Estimates, from a fitted model

Columns: ML-estimated Debye θ [kelvins]; ML-estimated Young's modulus [GPa]; ML-estimated average atomic volume [Å³]; ML-estimated room-temperature thermal conductivity [W/(m K)]
Co₂La, 212 72 16.89 11.4
Zn₂BaRb₆As₄, 155 21.6 37.1 0.62
Nb₀.₄₁B₀.₅₉, 804 512 10.23 82
Ir₂Sn₂Ag₂BaS₉, 242 73 21.4 0.84
Rh₂Tb₅P₄, 295 140 20.3 9.2
Yb1.96Eu0.04RuH6, 337 95 10.38 3.81
Li3Si2, 538 69 15.81 9.3
Ca₂O₃Pb, 360 129 15.45 2.58
CeNiO2, 380 166 12.68 4.40
TaSe, 239 120 18.90 11.0
Ta2V2.8Si1.2, 389 262 14.74 14.3
Bi₂Eu₃, 161 52 36.6 1.57
TiS₂Ta, 408 211 15.64 14.2
PdIrCe₄, 152 45.7 27.0 0.91
MgGeAs₂ (magnesium germanium diarsenide), 296 71 24.3 8.4
CdB₁₂ [Fm3̄m], 1013 405 7.90 32.8
EuTi2W4O17, 344 105 14.66 2.02
Mn₄HoB₄, 600 288 10.44 9.7
NbTiZrHfB, 332 189 17.14 18.1
In₈CuLa₂, 211 74 25.0 34.7
PdMn₃Si, 392 167 13.87 8.7
RhPrO₄Si₂, 463 171 13.29 4.71
TaGaMg₂N₄, 509 187 12.57 8.5
BNb₃, 451 299 14.84 30.1
Al₈Cr₄Er [I4/mmm], 508 182 15.67 6.9
Te₂TiI, 163 38.9 29.9 2.13
Cr₁₅P₂Se₁₅, 253 74 18.16 1.95
Ag₂InAl₃Te₇, 179 43.1 30.6 0.88
Fe₄AlB₆, 721 290 8.39 17.1
NbTe1.79Se0.21, 188 65 25.9 1.73
Au0.41Pd0.59Te2, 187 64 25.4 9.9
BrPtGe, 192 61 21.7 7.4